* Cr(110) on GaPO4(01−12) (berlinite structure): ML-r2SCAN+rVV10 (remark: this method failed a lab check) interfacial cleavage energy 2.1 J m-2